ML-HSE06 gives C14H15N3O4(0 1 -4) in P-1 (from the bulk band edges) a valence band maximum below the vacuum level of 6.0 eV.

ML-r²SCAN gives Ca2Cu4Sn3Pb3F36(1 1 0) in P4/mmm (from the bulk band edges) a valence band maximum below the vacuum level of 9.0 eV.

ML-HSE06 predicts that Ac2SCl2O9(10-14) in R-3 (from the bulk band edges) has a valence band maximum below the vacuum level of 8.2 eV.

ML-HSE06 predicts that PbSO4(2 0 1) in Pnma (from the bulk band edges) has a valence band maximum below the vacuum level of 8.5 eV.

ML-r²SCAN gives Sm(SeO3)Cl(11-20) in P312 (from the bulk band edges) (remark: 4f levels left out) a valence band maximum below the vacuum level of 7.4 eV.

ML-r2SCAN+rVV10 predicts that the (112) surface of AlGaP2 in P-4m2 (from the bulk band edges) has a valence band maximum below the vacuum level of 5.7 eV.

ML-r²SCAN predicts that Dy3BiO6(0 0 1) in I-42d (from the bulk band edges) (remark: 4f levels left out) has a valence band maximum below the vacuum level of 4.5 eV.

ML-r2SCAN+rVV10 gives C14H19ClO(0 1 2) in P21/m (from the bulk band edges) a valence band maximum below the vacuum level of 5.5 eV.

ML-r²SCAN gives Ba3Y(BO3)3(11-20) in R-3 (from the bulk band edges) a valence band maximum below the vacuum level of 4.0 eV.

ML-HSE06 gives Ca4Zn2InN5(10-11) in P-3m1 (from the bulk band edges) a valence band maximum below the vacuum level of 3.3 eV.

ML-HSE06 predicts that As3InP4(1 0 0) in P-43m (from the bulk band edges) has a valence band maximum below the vacuum level of 5.2 eV.

ML-r²SCAN gives Bi2FeGaO6(0 0 1) in Cm (from the bulk band edges) a valence band maximum below the vacuum level of 5.4 eV.

ML-r²SCAN predicts that LuInF6(1 1 -1) in C2/m (from the bulk band edges) has a valence band maximum below the vacuum level of 10.2 eV.

ML-r²SCAN gives ordered Sc0.25Ga0.75N(0 1 0) in Pmc21 (from the bulk band edges) a valence band maximum below the vacuum level of 5.3 eV.

ML-r2SCAN+rVV10 gives ordered K2.5Na1.5SeCl3(1 1 0) in Cm (from the bulk band edges) a valence band maximum below the vacuum level of 4.2 eV.

ML-HSE06 predicts that the (230) surface of Cu2ZnSiS4 in Pmn21 (from the bulk band edges) has a valence band maximum below the vacuum level of 5.7 eV.

ML-HSE06 gives Li5AlSi2O8(1 0 0) in Pc (from the bulk band edges) a valence band maximum below the vacuum level of 7.5 eV.

ML-r2SCAN+U gives Na2AcPuO6(1 0 -2) in P21/c (from the bulk band edges) a valence band maximum below the vacuum level of 5.2 eV.

ML-HSE06 gives the (102) surface of CaMgO2 in I-42d (from the bulk band edges) a valence band maximum below the vacuum level of 5.5 eV.

ML-r²SCAN gives YNbO4(1 0 1) in I41/a (from the bulk band edges) a valence band maximum below the vacuum level of 5.9 eV.

ML-HSE06 predicts that Ba3Tl4O9(01-12) in R-3 (from the bulk band edges) has a valence band maximum below the vacuum level of 5.1 eV.

ML-r²SCAN predicts that the (0 0 1) surface plane of NaZn2(HPO4)(PO4) in P-1 (from the bulk band edges) has a valence band maximum below the vacuum level of 7.2 eV.

ML-r²SCAN predicts that the (001) surface of NaHSO4 in P21/c (from the bulk band edges) has a valence band maximum below the vacuum level of 7.8 eV.

ML-r2SCAN+U gives V3SnGe2Pb3O15(1 0 0) in C2 (from the bulk band edges) a valence band maximum below the vacuum level of 5.2 eV.